Neural-network predictions for known or invented materials (not first-principles results)

- Y3Ge5 (011) (Fdd2) contact on PbTiO3 (100) (P4mm): ML-r2SCAN+rVV10 with HSE06 band edges (remark: this method failed a lab check) Schottky barrier Φn 0.33 eV
- Ru2PdPt (space group P2/m), (120) surface: ML-r2SCAN meta-GGA surface energy γ 2.14 J/m^2
- tetragonal Bi4TmLa3O8 (space group I4/mmm): ML-HSE06 hybrid DFT (remark: 4f levels left out) estimated energy band gap 0.00 eV
- ZnMn2SnO6 (space group R3): ML-r2SCAN+U and HSE06 static relative permittivity 16.4
- triclinic Tl4B3TiO8 (space group P-1): ML-r2SCAN+U formation energy from the elements -2.06 eV atom⁻¹
- tetragonal V5Ge7 (space group I4mm), diffusion of interstitial germanium, path: the easiest: ML-r2SCAN on a learned potential's paths migration barrier 0.25 eV
- triclinic Ge24H32N8O6S2 (space group P-1): ML-r2SCAN+rVV10 CBM effective mass 1.61 m_e
- orthorhombic Bi2Sn3Se6 (space group Fddd): ML-r2SCAN meta-GGA optical dielectric constant 25.2